Values estimated by a neural network:

Calculations on monoclinic Zn3CdSb4Cl28 (space group C2) with ML-r2SCAN+rVV10 yield an effective mass of holes in the c direction of 9.0 mₑ. With ML-DFT-r2SCAN, we obtain for Si2Ge2Sb4PClO14 (space group P-1) an effective mass of holes in the c direction of 3.5 mₑ. Calculations on Sr4Ca3Ga6Se4S12 (space group Pc) with ML-r2SCAN+rVV10 yield an effective mass of holes in the c direction of 1.07 mₑ. With ML-r2SCAN+rVV10, we obtain for orthorhombic Hf2SnO6 (space group Pbcn) an effective mass of holes in the c direction of 3.7 mₑ. With ML-r2SCAN+U, we obtain for orthorhombic CdTa2O6 (space group Pbcn) an effective mass of holes in the c direction of 2.94 mₑ. With ML-r2SCAN+U, we obtain for monoclinic LuGaFeP4O15 (space group C2/c) an effective mass of holes in the c direction of 6.2 mₑ. Calculations on monoclinic Ni2CdAs2O8 (space group C2/c) with ML-r2SCAN+U yield an effective mass of holes in the c direction of 4.8 mₑ. With ML-r2SCAN+U, we obtain for rhombohedral Na2MgSnF6 (space group R-3) an effective mass of holes in the c direction of 3.3 mₑ.